Surrogate-model predictions

polar orthorhombic HfO2, substitutional Si on the Hf site directly beside Fe at a site normally held by Hf by ML-estimated HSE06 (remark: shallow levels aren't counted) => transition level above valence band (+1/0) 0.98 eV